# Neural-network predictions for possibly hypothetical materials (not simulated directly)

Within ML-r2SCAN, the (10-10) surface of Y3MnAlSe7 [P63] (from the bulk band edges) is found to have an ionization potential of 5.5 eV.